Calculated results with some random noise added

Crystal; Symmetry; System; Theory; Remark; Result
4H-silicon carbide; P63mc; carbon-on-silicon antisite adjacent to an interstitial nitrogen atom (C_Si–N_i); approximate HSE06 hybrid DFT; "C_Si–N_i(+2) can rearrange into a lower defect; the host may rearrange around C_Si–N_i(+2); C_Si–N_i(+1) can rearrange into a lower defect; the host may rearrange around C_Si–N_i(+1); C_Si–N_i can rearrange into a lower defect"; (2+/1+) level relative to the valence band maximum 1.21 eV
sapphire (alumina); -; magnesium substitutional on aluminum adjacent to a magnesium substitutional on aluminum (Mg_Al–Mg_Al); approximate HSE06 hybrid DFT; -; (1+/0) level relative to the valence band maximum 0.31 eV